* IrCu4Zn5 (P4/mmm): ML-r2SCAN ħω_p 6.68 eV
* Ni9Mn2W (P4/mmm): ML-r2SCAN Drude plasma frequency calculated with r2SCAN 2.58 eV